ML estimates.

Crystal, Symmetry, System, Method, Remark, Result
BaYAgTe₂S, "Cmcm, no. 63", -, ML-hybrid DFT (HSE06), -, ion-clamped dielectric constant 7.13
junction between Ge₀.₃₄₃₇₅Si₀.₆₅₆₂₅ and InAs (substrate: Ge(001)), -, -, ML-HSE06+SOC, this method failed a lab check, conduction-band edge of the second layer above that of the first layer -0.20 eV
TiCu₃In₂, "P4/mmm, no. 123", -, ML-DFT (r2SCAN), -, rigidity modulus 44.0 GPa
K2IrBr4Cl2, P2, -, ML-r2SCAN+rVV10, -, formation energy per atom -1.20 eV atom⁻¹
Zr₃RuB₄, "P6₃/mmc, no. 194", -, "ML-r2SCAN, quasi-harmonic to first order", -, r2SCAN-calculated average linear thermal expansivity at T = 300 K 6.3 ×10⁻⁶ K⁻¹
Rb₃ThPu₂Te₆, "C2/m, no. 12", -, ML-hybrid DFT (HSE06), -, estimated bandgap 0.00 eV
Ta(110) on top of AlN(10−10), -, -, ML-r2SCAN+rVV10 with HSE06 band edges, -, electron barrier height 2.64 eV
Ti₂FeTc₂O₉, "I4/mmm, no. 139", -, ML-DFT (r2SCAN), without LO-TO splitting, ω_max(Γ) 764 cm^-1
BiSnF5, P21, (201) surface, ML-RPBE, -, H adsorption energy (RPBE) 1.02 eV
LiCr₂Au₃O₆, "Pbcn, no. 60", -, ML-DFT (r2SCAN), -, compression modulus 147 GPa
amorphous Zr79Si16Ba5, -, -, ML-DFT (r2SCAN), a learned potential made the glass; the modulus is about 15% above a fully relaxed glass's, tensile modulus 76 GPa
SrPtCO₆, "P312, no. 149", -, ML-hybrid DFT (HSE06), -, estimated bandgap 2.29 eV
(1 1 0)-oriented lutetium sesquicarbide surface, "I-43d, no. 220", -, ML-DFT (r2SCAN), -, adsorption energy of NH₃ calculated with the r²SCAN functional -1.39 eV
"Ba₂SnO₄(001) [I4/mmm] covered by GaN(110) [F-43m], coincidence cell 2", -, -, ML-r2SCAN+rVV10 with HSE06 band edges, -, valence-band edge of the film above that of the substrate 1.42 eV
"crystalline Mo₃TaN₄ on top of a-ZrO₂, with 7 O/nm² at the interface", -, -, ML-DFT (r2SCAN), a learned potential made the glass, unrelaxed W_sep 3.87 J/m^2
(11-20)-oriented Ba₃InCrO₆ surface, "R-3c, no. 167", from the bulk band edges, ML-r2SCAN+U, -, IP 2.85 eV
Tl6Bi2Te3S3, P-1, -, ML-r2SCAN+rVV10, without LO-TO splitting, ω_max(Γ) 244 cm^-1
monolayer WSe2 on NbC(100), -, -, ML-r2SCAN+rVV10 with HSE06 band edges, this method failed a lab check, electron barrier height 0.35 eV
Mn2Pd, P4/nmm, -, ML-DFT (r2SCAN), -, rigidity modulus 53 GPa
BeCr₄Se₄S₃, "P-43n, no. 218", -, ML-r2SCAN+rVV10, -, "κL (avg., isotopically pure, 300 K, r2SCAN-BTE) 14.2 W/(m K)"
(0 0 1)-oriented Ba₃AlO₄Cl surface, "Pnma, no. 62", from the bulk band edges, ML-DFT (r2SCAN), -, IP 3.85 eV
CdZn₂S₃, "Cc, no. 9", calculated at 300 K, ML-r2SCAN+rVV10, -, isotopically pure lattice thermal conductivity 10.3 W/(m K)
TiSi₂(111) [Fddd]/Ba₄Sb₂O(001) [I4/mmm], -, -, ML-r2SCAN+rVV10 with HSE06 band edges, this method failed a lab check, electron barrier height 0.44 eV
MnPt(001) [P4/mmm]/AlGaSb₂(001) [P-4m2] [zincblende (100)], -, -, ML-r2SCAN+rVV10 with HSE06 band edges, this method failed a lab check, electron barrier height 0.59 eV
(1 0 2)-oriented Mn₃Al₂CrPd₁₂ surface, "Pmc2₁, no. 26", -, ML-RPBE, -, adsorption energy of CO calculated with the RPBE functional -1.23 eV
chromium metal, "P6₃/mmc, no. 194", Sc at infinite dilution, ML-DFT (r2SCAN), -, enthalpy of solution from the pure element 1.29 eV
AgZnNiF₆, "C2/c, no. 15", -, ML-hybrid DFT (HSE06), -, ion-clamped dielectric constant 2.90
Ta2O5, C2/c, "Ti on Ta's site, in the growth that favours it most", ML-r2SCAN with HSE06 band edges, further charges may be stable, ΔHf (EF = E_VBM + Eg/2) 0.53 eV
Dy3CuGeSe7, P63, Y on Dy's site, ML-hybrid DFT (HSE06), further charges may be stable; 4f levels left out, E(1+/0) - E_VBM 0.01 eV
BaMgZnGa₂N₄, "P2/m, no. 10", -, ML-DFT (r2SCAN), -, effective mass of electrons 0.260 mₑ
a-Hf₀.₄₉Sc₀.₂₈Si₀.₁₇Al₀.₀₆O₀.₇₃₂N₀.₇₃₂, -, -, ML-DFT (r2SCAN), a learned potential made the glass, total dielectric constant (electronic + ionic) 20.2
BeAl₂Ge₂O₈, "I4₁/acd, no. 142", -, ML-hybrid DFT (HSE06), -, estimated bandgap 5.88 eV